Q: What does ML-r²SCAN give for Hf5Al2C3 [R-3m]?
A: The enthalpy of formation is -0.85 eV/atom.

Task: estimate the ML-r2SCAN+U result for FeSeF7 [R3c].
Answer: G 13.8 GPa

Q: What does ML-r²SCAN give for a (331) slab of As2GaSbO6 [Fm-3m]?
A: The surface energy per unit area is 0.07 J/m^2.

Task: estimate the ML-r²SCAN result for Sr3CaMn5Ga4Cu [I-42m].
Answer: plasma energy 1.67 eV

Task: estimate the ML-r2SCAN+rVV10 result for a-Si0.87Sr0.09Al0.04O1.89 (remark: a learned potential made the glass).
Answer: per-atom formation energy -3.02 eV/atom

Q: What does ML-r²SCAN give for Sr5Rh2Sn [I4/mcm]?
A: The G is 15.9 GPa.

Task: estimate the ML model of a dielectric-dependent hybrid+SOC result for an AgSbO3/SrHfxGe1−xO3 (x = 0.5) heterostructure (substrate: SrTiO3(001)) (remark: this method failed a lab check).
Answer: hole barrier from AgSbO3 into SrHf0.5Ge0.5O3 1.06 eV

Q: What does an ML model of a dielectric-dependent hybrid+SOC give for a BaSnO3/Ba0.5Sr0.5Zr0.75Sn0.25O3 heterostructure (substrate: CaZr0.5Ti0.5O3(001)) (remark: this method failed a lab check)?
A: The hole barrier from BaSnO3 into Ba0.5Sr0.5Zr0.75Sn0.25O3 is -0.22 eV.

Task: estimate the ML-r2SCAN+rVV10 result for K2YNpTe4 [P2/m].
Answer: effective mass of a hole (m*h) 0.80 m0

Task: estimate the ML-HSE result for LiSbO3 [R-3].
Answer: high-frequency dielectric constant ε∞ 3.24

Q: What does ML-r²SCAN give for Ga3Te2S2 [P-3m1]?
A: The predicted VBM–CBM gap is 0.35 eV.

Q: What does ML-r2SCAN+rVV10 give for AgMg (110)/SrMoO4 (112) (scheelite structure) (remark: this method failed a lab check)?
A: The interfacial cleavage energy is 0.82 J/m^2.

Q: What does ML-HSE give for C on Te's site in LaCuTeS [P21/c] (remark: further charges may be stable)?
A: The acceptor ionization energy (−1/0) is 0.31 eV.

Task: estimate the ML-r2SCANh result for TlGa(TeO4)2 [C2/m].
Answer: enthalpy of formation -1.13 eV/atom

Q: What does ML-r2SCAN+rVV10 give for a-La0.6Ta0.27Y0.13O1.77 (remark: a learned potential made the glass)?
A: The gravimetric density is 6.76 g/cc.

Q: What does ML-r2SCAN with HSE06 band edges give for RuB2/Ge (110) (remark: this method failed a lab check)?
A: The n-type Schottky barrier height is 0.54 eV.

Q: What does ML-r²SCAN give for the (101) surface of HfTiPt4Zn2 [P4/mmm]?
A: The surface energy per unit area is 1.88 J/m^2.

Q: What does ML-HSE06+SOC give for a CdS1−xTex (x = 0.1875)/MgSe1−xTex (x = 0.1875) heterostructure (substrate: Zn0.5625Mg0.4375Te(001)) (remark: this method failed a lab check)?
A: The electron barrier from CdS0.8125Te0.1875 into MgSe0.8125Te0.1875 is 1.12 eV.

Q: What does ML-r²SCAN give for amorphous Co52B14Fe18Zr16 (remark: a learned potential made the glass)?
A: The gravimetric density is 7.82 g/cc.

Q: What does ML-r2SCANh give for AgCdBeAlS4 [I-4]?
A: The εs is 8.0.

Task: estimate the ML-r²SCAN result for a Zn3W electrode on amorphous SiO2 (remark: a learned potential made the glass; this method failed a lab check).
Answer: effective metal work function 3.99 eV

Task: estimate the ML-r2SCAN+U result for CaCo3F8 [C222] (remark: without LO-TO splitting).
Answer: ω_max(Γ) 488 cm^-1

Task: estimate the ML-r²SCAN result for dilute-limit Sn incorporation in Si [Im-3m].
Answer: solution enthalpy referenced to the pure solute element 1.36 eV

Q: What does ML-HSE06, on the structure from r2SCAN give for PdV4O9 [P4_2/m]?
A: The high-frequency dielectric constant ε∞ is 6.58.